Machine-learning estimates for possibly hypothetical materials:

amorphous Zn-Sr-O (cation ratio Zn:Sr = 78:22) by ML-r2SCAN+rVV10 (remark: a learned potential made the glass) => formation energy -1.9 eV per atom